Machine-learning estimates, not calculations

compound; space group; case; functional; E_bind for (N_O–S_O)⁺ from N_O⁻ + S_O²⁺ (energy released on pairing) [eV]
HfO2; Pca21; N on O's site next to S on O's site; estimated hybrid DFT (HSE06); 1.8